Q: What does ML-r2SCAN shifted to the HSE06 gap with spin–orbit coupling give for AcTeI [Pmmn]?
A: The direct absorption onset at α = 10 μm⁻¹ is 3.3 eV.

Q: What does ML-r2SCAN shifted to the HSE06 gap give for FrLiCrO4 [P31c]?
A: The direct absorption onset at α = 10 μm⁻¹ is 4.5 eV.

Q: What does ML-r2SCAN+rVV10 shifted to the HSE06 gap give for Cs6RbLiMn4Se8 [P-1]?
A: The direct absorption onset at α = 10 μm⁻¹ is 3.6 eV.

Task: estimate the ML-r2SCAN+rVV10 shifted to the HSE06 gap result for Sn4B6Te3Se16 [P-1].
Answer: direct absorption onset at α = 10 μm⁻¹ 2.0 eV

Q: What does ML-r2SCAN+rVV10 shifted to the HSE06 gap give for Ge9H7BrCl2O4 [P2_1]?
A: The direct absorption onset at α = 10 μm⁻¹ is 3.8 eV.

Task: estimate the ML-r2SCAN+rVV10 shifted to the HSE06 gap result for CsF2 [I4/mmm].
Answer: direct absorption onset at α = 10 μm⁻¹ 4.3 eV

Task: estimate the ML-r2SCAN shifted to the HSE06 gap result for BiAlF6 [R-3].
Answer: direct absorption onset at α = 10 μm⁻¹ 7.1 eV

Task: estimate the ML-r2SCAN shifted to the HSE06 gap with spin–orbit coupling result for HgCaI4 [P2/m].
Answer: direct absorption onset at α = 10 μm⁻¹ 3.0 eV

Task: estimate the ML-r2SCAN+U shifted to the HSE06 gap result for Mg3V4(SO4)6 [P-1].
Answer: direct absorption onset at α = 10 μm⁻¹ 4.7 eV

Task: estimate the ML-r2SCAN shifted to the HSE06 gap result for MgGeSe2 [R-3m].
Answer: direct absorption onset at α = 10 μm⁻¹ 2.4 eV

Q: What does ML-r2SCAN+U shifted to the HSE06 gap give for BaCa2MnF8 [P-62m]?
A: The direct absorption onset at α = 10 μm⁻¹ is 9.0 eV.

Task: estimate the ML-r2SCAN shifted to the HSE06 gap result for Sr9Co2N8 [Immm].
Answer: direct absorption onset at α = 10 μm⁻¹ 1.9 eV

Task: estimate the ML-r2SCAN+rVV10 shifted to the HSE06 gap result for P4Se5 [P21].
Answer: direct absorption onset at α = 10 μm⁻¹ 2.9 eV

Task: estimate the ML-r2SCAN shifted to the HSE06 gap result for Nb8O3(NO4)(N2O7)7 [P1].
Answer: direct absorption onset at α = 10 μm⁻¹ 1.8 eV

Task: estimate the ML-r2SCAN shifted to the HSE06 gap result for BiSc2O4 [Pnma].
Answer: direct absorption onset at α = 10 μm⁻¹ 1.6 eV

Task: estimate the ML-r2SCAN shifted to the HSE06 gap result for KCu5S3 [Pmma].
Answer: direct absorption onset at α = 10 μm⁻¹ 2.3 eV

Q: What does ML-r2SCAN shifted to the HSE06 gap give for Bi2ZnPdO6 [P21/c]?
A: The direct absorption onset at α = 10 μm⁻¹ is 2.3 eV.

Q: What does ML-r2SCAN+U shifted to the HSE06 gap give for La17V3O33 [Imm2]?
A: The direct absorption onset at α = 10 μm⁻¹ is 4.9 eV.

Q: What does ML-r2SCAN shifted to the HSE06 gap give for ZnGeF4 [Cc]?
A: The direct absorption onset at α = 10 μm⁻¹ is 5.8 eV.

Q: What does ML-r2SCAN+rVV10 shifted to the HSE06 gap give for K2HfTlSn2S9 [P-1]?
A: The direct absorption onset at α = 10 μm⁻¹ is 2.7 eV.

Task: estimate the ML-r2SCAN+U shifted to the HSE06 gap result for Cs2LiCeF6 [Fm-3m].
Answer: direct absorption onset at α = 10 μm⁻¹ 8.8 eV

Task: estimate the ML-r2SCAN+rVV10 shifted to the HSE06 gap result for C6H8Be2F6N4 [C2/c].
Answer: direct absorption onset at α = 10 μm⁻¹ 5.0 eV

Task: estimate the ML-r2SCAN+rVV10 shifted to the HSE06 gap result for Ru2Zr(NH3)10Cl10 [C2/m].
Answer: direct absorption onset at α = 10 μm⁻¹ 4.4 eV

Q: What does ML-r2SCAN shifted to the HSE06 gap give for CaB2F8 [Cm]?
A: The direct absorption onset at α = 10 μm⁻¹ is 10.6 eV.

Task: estimate the ML-r2SCAN shifted to the HSE06 gap result for Ca3SeS2 [Immm].
Answer: direct absorption onset at α = 10 μm⁻¹ 4.2 eV

Task: estimate the ML-r2SCAN+rVV10 shifted to the HSE06 gap result for ordered Zr0.6Ti0.4OF2 [Cm].
Answer: direct absorption onset at α = 10 μm⁻¹ 5.3 eV

Q: What does ML-r2SCAN+rVV10 shifted to the HSE06 gap give for C18H32InN6O8 [C2]?
A: The direct absorption onset at α = 10 μm⁻¹ is 6.4 eV.

Q: What does ML-r2SCAN shifted to the HSE06 gap give for ScEu(CO3)2 [C2/c]?
A: The direct absorption onset at α = 10 μm⁻¹ is 3.1 eV.

Q: What does ML-r2SCAN shifted to the HSE06 gap give for TiOsAl2 [F-43m]?
A: The direct absorption onset at α = 10 μm⁻¹ is 1.7 eV.

Q: What does ML-r2SCAN shifted to the HSE06 gap give for Tl2PuF6 [P-3m1]?
A: The direct absorption onset at α = 10 μm⁻¹ is 6.1 eV.

Q: What does ML-r2SCAN shifted to the HSE06 gap give for RbNa3Sc2As2S8 [Pbcn]?
A: The direct absorption onset at α = 10 μm⁻¹ is 3.4 eV.

Task: estimate the ML-r2SCAN+rVV10 shifted to the HSE06 gap result for Cs2Se3 [Cmc2_1].
Answer: direct absorption onset at α = 10 μm⁻¹ 2.3 eV